V1 Zn2 in P3̄m1 was studied in ML-r2SCAN+rVV10, where its imaginary part of the interband dielectric function at 1 eV equals 29.4. Within ML-r2SCAN, Ag1 In3 Mg4 in R3̄m is found to have an imaginary part of the interband dielectric function at 1 eV of 34.3. Ca1 La1 Ni1 in I4mm was studied in ML-r2SCAN+rVV10, where its imaginary part of the interband dielectric function at 1 eV equals 32.6. Ni5 Zn3 in P6₃/mcm was studied in ML-r2SCAN, where its imaginary part of the interband dielectric function at 1 eV equals 46.9. La3Ni2B2C3 in I4/mmm was studied in ML-r2SCAN, where its imaginary part of the interband dielectric function at 1 eV equals 14.1. Ga1 Nb2 Rh3 in P4/mmm was studied in ML-r2SCAN, where its imaginary part of the interband dielectric function at 1 eV equals 27.7. Within ML-r2SCAN, Ca5 Ge4 in C2/m is found to have an imaginary part of the interband dielectric function at 1 eV of 8.7. Sn5 Ta2 Ti2 Zn15 in Pmma was studied in ML-r2SCAN, where its imaginary part of the interband dielectric function at 1 eV equals 35.0. Cu4 Ge3 Ni2 Rh2 Zn1 in C2/m was studied in ML-r2SCAN, where its imaginary part of the interband dielectric function at 1 eV equals 30.2. Within ML-r2SCAN, ordered Mg₀.₅Zn₁.₅Rh in Cmcm is found to have an imaginary part of the interband dielectric function at 1 eV of 25.4. Ag11 Co1 Y1 in C2/m was studied in ML-r2SCAN, where its imaginary part of the interband dielectric function at 1 eV equals 46.9. Ga9 Ge4 La6 Ni1 Pt18 in Pm was studied in ML-r2SCAN, where its imaginary part of the interband dielectric function at 1 eV equals 36.5.